Estimated by a model fitted to DFT

{"formula": "InGaP2 (100) [zincblende (110)]/KLaTe2 (11-20)", "xc": "ML-r2SCAN+rVV10", "work of separation (WoS) [J/m^2]": 0.6}
{"formula": "SrNbO3 (010)/Nb3Ge (100)", "xc": "ML-r2SCAN+rVV10", "work of separation (WoS) [J/m^2]": 2.7}
{"formula": "BaGeF6 (01-12)/SrCl2 (110)", "xc": "ML-r2SCAN+rVV10", "work of separation (WoS) [J/m^2]": 0.6}
{"formula": "FeB (210)/Co2FeAl (100)", "xc": "ML-r2SCAN+rVV10", "work of separation (WoS) [J/m^2]": 4.2}
{"formula": "Ru5Si3 (010)/BaNbO3 (100)", "xc": "ML-r2SCAN+rVV10", "work of separation (WoS) [J/m^2]": 2.4}
{"formula": "BaNbO3 (100)/SrTl (111)", "xc": "ML-r2SCAN+rVV10", "work of separation (WoS) [J/m^2]": 1.6}
{"formula": "Cmc21 BaZnF4(010) on Fm-3m Rb2TeCl6(110)", "xc": "ML-r2SCAN+rVV10", "work of separation (WoS) [J/m^2]": 0.2}
{"formula": "ZrB12 (110)/CuAlS2 (110)", "xc": "ML-r2SCAN+rVV10", "remark": "this method failed a lab check: work of separation", "work of separation (WoS) [J/m^2]": 2}
{"formula": "ZrPtGe (100)/TiSi2 (010) (Fddd)", "xc": "ML-r2SCAN+rVV10", "work of separation (WoS) [J/m^2]": 3.3}
{"formula": "Fm-3m MgS(100) on Pbcn AlTaO4(010)", "xc": "ML-r2SCAN+rVV10", "work of separation (WoS) [J/m^2]": 0.6}
{"formula": "R-3m Bi4Se3(0001) on F-43m ZnTe(111)B", "xc": "ML-r2SCAN+rVV10", "remark": "this method failed a lab check: work of separation", "work of separation (WoS) [J/m^2]": 0.4}
{"formula": "Ba2ZnAs2 (110)/TeO2 (110)", "xc": "ML-r2SCAN+rVV10", "work of separation (WoS) [J/m^2]": 1.4}
{"formula": "AgInS2 (110)/ScF3 (110)", "xc": "ML-r2SCAN+rVV10", "work of separation (WoS) [J/m^2]": 0.9}
{"formula": "Pt (110)/Nb5Si3 (110)", "xc": "ML-r2SCAN+rVV10", "work of separation (WoS) [J/m^2]": 5.5}
{"formula": "Cmcm ZrGe2(010) on R-3m CdCN2(01-12)", "xc": "ML-r2SCAN+rVV10", "remark": "this method failed a lab check: work of separation", "work of separation (WoS) [J/m^2]": 1.4}
{"formula": "β-MoTe2 (001)/MoB2 (01-12)", "xc": "ML-r2SCAN+rVV10", "work of separation (WoS) [J/m^2]": 1.3}
{"formula": "RbI (100)/FeS2 (100)", "xc": "ML-r2SCAN+rVV10", "work of separation (WoS) [J/m^2]": 0.4}
{"formula": "Pnma NiGe(101) on F-43m AlP(111)A", "xc": "ML-r2SCAN+rVV10", "remark": "this method failed a lab check: work of separation", "work of separation (WoS) [J/m^2]": 1.7}
{"formula": "P63/mmc Ti3Al(10-10) on P63/mmc MnAs(10-10)", "xc": "ML-r2SCAN+rVV10", "work of separation (WoS) [J/m^2]": 3}
{"formula": "TeO2 (101)/AlAsO4 (0001)", "xc": "ML-r2SCAN+rVV10", "work of separation (WoS) [J/m^2]": 1.2}
{"formula": "ZnO (0001)A/YOF (01-12)", "xc": "ML-r2SCAN+rVV10", "work of separation (WoS) [J/m^2]": 1.2}
{"formula": "Fm-3m Al(110) on P42/mnm SnO2(110)", "xc": "ML-r2SCAN+rVV10", "remark": "this method failed a lab check: work of separation", "work of separation (WoS) [J/m^2]": 2.1}
{"formula": "LaH2 (111)/RbErS2 (0001)", "xc": "ML-r2SCAN+rVV10", "remark": "this method failed a lab check: work of separation", "work of separation (WoS) [J/m^2]": 0.2}
{"formula": "LaCuO3 (01-12)/ZnSnP2 (100)", "xc": "ML-r2SCAN+rVV10", "remark": "this method failed a lab check: work of separation", "work of separation (WoS) [J/m^2]": 3.7}